Surrogate-model predictions

Cmcm NiB(010) on P63/m LaBr3(10-10) / estimated r2SCAN+rVV10 (remark: this method failed a lab check: work of separation) / work of separation: 0.36 J/m²
monoclinic InTaO4(110) covered by cubic CuI(110) / estimated r2SCAN+rVV10 / work of separation: 0.47 J/m²
F-43m BN(110) on Fdd2 PtF4(110) / estimated r2SCAN+rVV10 / work of separation: 0.88 J/m²
tetragonal MgF2(100) covered by anti-K2NiF4-type Ca4P2O(001) / estimated r2SCAN+rVV10 / work of separation: 0.85 J/m²
hexagonal Co(10-10) covered by CrSi2-type NbGe2(10-10) / estimated r2SCAN+rVV10 / work of separation: 3.33 J/m²
Rh(111)–diamond-structured C(110) interface / estimated r2SCAN+rVV10 (remark: this method failed its lab check) / work of separation: 5.02 J/m²
NaCl-type NdN(100) covered by cubic CoAl2O4(100) / estimated r2SCAN+rVV10 / work of separation: 2.07 J/m²
Pm-3m Ti3AlC(100) on Pm-3m PdCu3(100) / estimated r2SCAN+rVV10 / work of separation: 3.54 J/m²
hexagonal AlN(10-10) covered by cubic SnTe(100) / estimated r2SCAN+rVV10 / work of separation: 0.98 J/m²
cubic Cu3Au(111) covered by cubic TiW(111) [bcc (111)] / estimated r2SCAN+rVV10 / work of separation: 3.37 J/m²
P-3m1 TiS2(0001) on P-3m1 BaMg2Sb2(0001) / estimated r2SCAN+rVV10 / work of separation: 0.72 J/m²
monoclinic Cu2SnS3(010) covered by face-centered cubic Pd(110) / estimated r2SCAN+rVV10 (remark: this method failed a lab check: work of separation) / work of separation: 2.57 J/m²